Estimates from a network trained on simulations for known or invented materials

formula, symmetry, system, theory, remark, result
hexagonal HfIrSi, #194, "neutral V_{Hf} center, at the Hf-rich extreme", ML-DFT (r2SCAN), -, formation energy 3.2 eV
amorphous Sr58Si39Ta3 oxynitride with 34% N, -, -, an ML model of a learned potential, -, density 4.1 g/cm³
Hf3Rh5/4H-SiC(0001), -, -, ML-DFT (r2SCAN), -, interface energy 1.6 J/m²
tetragonal ordered Mg0.25Hg0.5Cd0.25Te, #121, "Sc_{Mg} center, in the growth limit that most favours this defect", ML-r2SCAN+rVV10 with HSE06 band edges, further charges may be stable, formation energy with Fermi level in mid gap 0.5 eV
a-Hf0.9Y0.1O0.84N0.74, -, -, ML-r2SCAN with HSE06's shift, a learned potential made the glass; this method failed a lab check, estimated Tauc gap 3.3 eV
monoclinic RbV3O8, #11, -, ML-DFT (r2SCAN), -, estimated band gap 2.2 eV
"cubic BaSnO3(100) covered by rhombohedral NiCl2(0001), fit 4", -, -, ML-r2SCAN+rVV10, this method failed a lab check, work of separation 0.4 J/m²
orthorhombic perovskite yttrium indate (100) surface, -, from the bulk band edges, ML-hybrid DFT (HSE06), -, ionization energy 6.9 eV
triclinic Sc3Ta2BeB3S2, #2, -, ML-r2SCAN+rVV10, -, bulk modulus 155 GPa
monoclinic Na2SrAgAuCl8, #15, -, ML-r2SCAN+D4, -, bulk modulus 23 GPa
ScTaTi7N9, P63/mmc, -, ML-DFT (r2SCAN), -, estimated band gap 0.0 eV
tetragonal trimagnesium diantimonide (001) surface, #142, from the bulk band edges, ML-hybrid DFT (HSE06), -, ionization energy 4.9 eV
Mn3RhSe6, R3, -, ML-r2SCAN+rVV10, -, bulk modulus 76 GPa
C3H3NOS2, P21/c, -, ML-r2SCAN+rVV10, -, estimated band gap 2.7 eV
"junction between In0.125Al0.625Ga0.25N and AlxGa1−xN (x = 0.5625), coherently strained to (10−10)-oriented AlN", -, -, ML-HSE06+SOC, this method failed a lab check, electron barrier from the first layer into the second 0.4 eV
rhombohedral Ta3TiN4 (01-18) surface, #166, -, an ML model of the study of adsorption in HSE06 (starting from r2SCAN's structures), -, adsorption energy of H by HSE06 -0.7 eV
GeSi6C4, P21, "neutral C vacancy, C-rich", ML-DFT (r2SCAN), -, formation energy 3.3 eV
rhombohedral gallium monotelluride, #160, -, ML-r2SCAN+rVV10, -, mean linear thermal expansion at 300 K 10 ppm/K
a-Se67Si28Te5, -, -, ML-hybrid DFT (HSE06), a learned potential made the glass, estimated gap without tail states 2.7 eV
Hf in the Cu matrix (T = 400 K), -, -, ML-DFT (r2SCAN), -, free energy of segregation to grain boundaries -0.9 eV
amorphous Ge39As25P5Bi31, -, -, ML-r2SCAN with HSE06's shift, a learned potential made the glass; this method failed a lab check, estimated Tauc gap 0.4 eV
cubic CdS(110) covered by cubic AlP(110), -, -, ML-r2SCAN+rVV10, this method failed a lab check, work of separation 1.4 J/m²
tetragonal LaYSe (111) surface, #129, -, an ML model of the study of adsorption in HSE06 (starting from r2SCAN+rVV10's structures), -, adsorption energy of CO by HSE06 -2.8 eV
HfTh2Te4Se2, Fddd, -, ML-r2SCAN+rVV10, -, formation energy -1.4 eV/atom
cubic VIrSi, #216, -, ML-DFT (r2SCAN), -, shear modulus 87 GPa
a-Te86Ge10As4, -, -, ML-r2SCAN with HSE06's shift, a learned potential made the glass; this method failed a lab check, estimated Tauc gap 0.6 eV
amorphous Si42Al42Co16 oxynitride with 25% N, -, -, ML-r2SCAN+rVV10, a learned potential made the glass, Young's modulus 137 GPa
hexagonal Ca2Sc2Ge2Te, #186, -, ML-hybrid DFT (HSE06), -, estimated band gap 0.0 eV
a-Ta2O5-Nb2O5 (molar ratio 91:9), -, -, ML-r2SCAN with HSE06's shift, a learned potential made the glass; this method failed a lab check, estimated Tauc gap 4.5 eV
Li3P11, Cm, -, ML-r2SCAN+rVV10, -, bulk modulus 32 GPa
monoclinic Li3CuBeS3, #8, temperature: 300, ML-DFT (r2SCAN), -, mean lattice thermal conductivity with one isotope of each element at 300 K by the Boltzmann equation in r2SCAN 2.7 W/(m K)
monoclinic SnSiS3, #14, -, ML-r2SCAN and r2SCAN+rVV10, -, electronic permittivity 6.5